SiMgLaTaOxNy glass (Si:Mg:La:Ta = 65:16:11:8, O:N = 80:20) was studied in ML-r²SCAN (remark: a learned potential made the glass), where its total dielectric constant (electronic + ionic) equals 9.
The (100) surface of Cu3TaTe4 in P-43m (from the bulk band edges) was studied in ML-r²SCAN+rVV10, where its ionization energy equals 4.5 eV.
In0.41Zn0.31Sn0.28O1.48 glass was studied in ML-r²SCAN+rVV10 (remark: a learned potential made the glass), where its formation energy equals -1.7 eV atom⁻¹.
Within ML-r²SCAN+rVV10, monolayer SnS2 on Au(100) is found to have a Wad (unrelaxed) of 0.8 J/m^2.
Within ML-r²SCAN, the (100) surface of InVO4 in C2/c is found to have an ionization energy of 8.0 eV.
MgBaTe2O7 in Ama2 was studied in ML-HSE, where its clamped-ion dielectric permittivity ε(∞) equals 3.6.
Within an ML model of the study of adsorption in HSE06+D4 (starting from r²SCAN+rVV10's structures), a (001)-oriented surface of HfTe3 in P21/m is found to have a CO adsorption energy (HSE06+D4) of -0.1 eV.
A (11-1)-oriented surface of Mo5Dy2Tb3Cl5O20 in Cm (from the bulk band edges) was studied in ML-HSE (remark: 4f levels left out), where its ionization energy equals 8.5 eV.
A germanium-on-antimony antisite defect (Ge_Sb) in MgGeSb2 in Pna21 was studied in ML-r²SCAN with HSE06 band edges (remark: further charges may be stable), where its (+1/0) defect level above the top of the valence band equals 0.0 eV.
Within ML-DFT-LDA, the (11-22) surface of ZrB2 in P6/mmm is found to have a work function of 4.2 eV.
the c-BN(001)–Hf5Sn3 interface was studied in ML-r²SCAN with HSE06 band edges (remark: this method failed a lab check), where its n-type SBH equals 3.0 eV.
A neutral iron monovacancy (V_Fe) in Fe3MnSi8 in P4/mmm (iron chemical potential at its upper limit) was studied in ML-r²SCAN, where its defect formation enthalpy ΔHf equals 2.4 eV.
MgGd2O2Se2 in R-3m (calculated at 300 K) was studied in ML-r²SCAN, where its isotopically pure lattice thermal conductivity equals 7 W/m·K.
amorphous Hf14Se86 was studied in ML-r²SCAN with HSE06's shift (remark: a learned potential made the glass; this method failed a lab check), where its predicted Tauc bandgap Eg equals 1.5 eV.
Within ML-r²SCAN+rVV10, amorphous Sn31Zn29In29N11 oxide (remark: a learned potential made the glass) is found to have a formation energy of -1.7 eV atom⁻¹.
Within ML-r²SCAN with HSE06 band edges, a nitrogen-on-sulfur substitution (N_S) in CaS in Fm-3m (remark: further charges may be stable) is found to have a (0/−1) defect level above the top of the valence band of 1.4 eV.